# Surrogate-model predictions for possibly hypothetical materials

compound, theory, remark, electron barrier [eV]
beryllium oxide (0001)A [P63mc] covered by molybdenum(110) [Im-3m], ML-r2SCAN+rVV10 with HSE06 band edges, this method failed a lab check, 4.75
copper aluminum ditelluride (110) [I-42d] covered by trinickel phosphide (110) [I-4], ML-r2SCAN+rVV10 with HSE06 band edges, this method failed a lab check, 1.44
lanthanum oxyorthosilicate (100) [P21/c] covered by tin(110) [I41/amd], ML-r2SCAN+rVV10 with HSE06 band edges, this method failed a lab check, 2.61
C2/m NbSb2(20-1) on Pmn21 Cu2CdSiS4(010), ML-r2SCAN+rVV10 with HSE06 band edges, this method failed a lab check, 1.31
"Pmmn Cu3Sn(001) on I-42d CuGaTe2(103), fit 3", ML-r2SCAN+rVV10 with HSE06 band edges, this method failed a lab check, 0.85
tin selenide (100) [Pnma] covered by rhodium(110) [Fm-3m], ML-r2SCAN+rVV10 with HSE06 band edges, this method failed a lab check, 0.20
SiGe(110) [F-43m] covered by terbium monotelluride (100) [Fm-3m], ML-r2SCAN+rVV10 with HSE06 band edges, this method failed a lab check; 4f levels left out, 0.92
Mg4Ta2O9(0001) [P-3c1] covered by dihafnium sulfide (0001) [P63/mmc], ML-r2SCAN+rVV10 with HSE06 band edges, this method failed a lab check, 0.68